{"compound": "tetragonal TiSb2 (110)/cubic GaP (110) contact", "method": "ML-r2SCAN+rVV10 with HSE06 band edges", "remark": "this method failed a lab check", "Schottky barrier to the conduction band [eV]": 1.22}
{"compound": "BaSrBVO6", "space_group": "I-4, #82", "method": "ML-DFT (r2SCAN)", "high-frequency dielectric constant ε∞": 3.43}
{"compound": "MnMgAs2 (011)", "space_group": "P2_1/m, #11", "method": "ML-DFT (r2SCAN)", "work function [eV]": 4.67}
{"compound": "ZnIrK4 (112)", "space_group": "I422, #97", "method": "ML-DFT (r2SCAN)", "work function [eV]": 2.10}